Learned estimates of DFT results for known or invented materials (not first-principles results)

At the ML-r2SCAN meta-GGA level, Ni8Sb in Fmm2 shows a width of the photon-energy range with hyperbolic dispersion of 0.00 eV.
At the ML-r2SCAN+rVV10 level, tetragonal Sr6Ho8Ti2Pd7 in P-4m2 shows a width of the photon-energy range with hyperbolic dispersion of 0.00 eV.
According to ML-r2SCAN meta-GGA, Pt7AuSb2 in I4/mmm has a width of the photon-energy range with hyperbolic dispersion of 0.00 eV.
At the ML-r2SCAN meta-GGA level, trigonal Cu3H2 in P-3m1 shows a width of the photon-energy range with hyperbolic dispersion of 0.00 eV.